Rough figures, taken from calculations and perturbed at random.

Approximate HSE06 hybrid DFT puts the dopant energy at the interface relative to that in bulk GaAs for the Al$_{0.25}$Ga$_{0.75}$As/GaAs(001) heterostructure with an interfacial As atom replaced by P (sheet concentration of 1.56×10¹⁴ atoms/cm²) at -0.02 eV.
What does approximate r2SCAN with HSE06 band edges give for the hole injection barrier of the amorphous alumina/largely disordered CaW interface, interfacial oxygen 7 nm⁻² (remark: a learned potential made the glass; doubtful)? 5.34 eV.
For a system consisting of a B substitutional on Ga adjacent to antisite Ga on the As sublattice in GaAs (remark: B_Ga–Ga_As can rearrange into a lower defect), the approximate HSE06 hybrid DFT binding energy (neutral defects, isolated defects minus complex) is 0.45 eV.
Based on approximate r2SCAN+rVV10 with HSE06 band edges, the E$_v$(PdS$_2$) - E$_v$(MoSSe) for monolayer MoSSe stacked on monolayer palladium disulfide (remark: this method failed a lab check: barrier for holes) is estimated at -0.73 eV.
With approximate HSE06 hybrid DFT, the binding energy (neutral defects, isolated defects minus complex) for a S substitutional adjacent to F in an interstitial position in Si is 1.9 eV.
Property: shift of the VBO and CBO (AlN − GaN); system: In_Al or In_Ga at the AlN/GaN(0001) interface (sheet concentration of 0.71×10¹⁴ atoms/cm²); approximate r2SCAN meta-GGA value: -0.04 eV.
The approximate HSE06 hybrid DFT functional places the dopant energy at the interface relative to that in bulk Si$_{0.75}$Ge$_{0.25}$ for Li as an interstitial at the interface of Si0.75Ge0.25 on Si(001) (1.69×10¹⁴ per cm²) (remark: the alloy is an ordered stand-in) at -0.03 eV.
In approximate HSE06 hybrid DFT, the energy barrier for three-dimensional migration associated with Mg migration by the interstitial mechanism in Ge (Fd-3m, diamond-cubic, charge +2) is 1.0 eV.
With exchange and correlation described by approximate r2SCAN meta-GGA, the dopant energy at the interface relative to that in bulk GaAs for S in place of As at the interface of Al0.25Ga0.75As on GaAs(001) (0.78×10¹⁴ per cm²) is about -0.11 eV.
Density functional theory with approximate PBE0 puts the (0/1-) acceptor level above the valence band for a Sn substitutional on Hf adjacent to a vacant Hf site in monoclinic HfO$_2$ (P2$_1$/c) (remark: the host may rearrange around Sn_Hf–v_Hf(0); the host may rearrange around Sn_Hf–v_Hf(-1); Sn_Hf–v_Hf can rearrange into a lower defect) at about 1.34 eV.
Q: What is the approximate r2SCAN meta-GGA work of separation with slabs frozen at the interface geometry for NbY on amorphous ZrO2 (remark: a learned potential made the glass)? A: about 4.1 J/m^2.
For the metastable (4-/5-) transition level above the valence band for a Ta substitutional on Hf adjacent to H in an interstitial position in polar orthorhombic HfO$_2$ (Pca2$_1$) (remark: some electrons of Ta_Hf–H_i(-5) may be the host's own), the approximate r2SCAN meta-GGA value is 5.03 eV.
Going by approximate r2SCAN meta-GGA, the dopant energy at the interface relative to that in bulk In$_{0.5}$Ga$_{0.5}$As for S_As or S_P at the In$_{0.5}$Ga$_{0.5}$As/InP(001) interface (sheet concentration of 1.43×10¹⁴ atoms/cm²) should be 0.0 eV.
Turning to Ge_Ga or Ge_In at the In$_{0.5}$Ga$_{0.5}$P/GaAs(001) interface (sheet concentration of 1.56×10¹⁴ atoms/cm²), the approximate HSE06 hybrid DFT dopant energy at the interface relative to that in bulk In$_{0.5}$Ga$_{0.5}$P amounts to -0.1 eV.
